1. ordered CdSi<sub>0.5</sub>Ge<sub>0.5</sub>P<sub>2</sub> [I-4, No. 82]: ML-DFT-r2SCAN h⁺ polaron binding energy 8.7 meV